P4/nmm SrHCl (001)/Fm-3m K2Se (110) heterojunction, lattice match 2 / ML-r2SCAN+rVV10 with HSE06 band edges / VBO (film relative to the substrate) -1.58 eV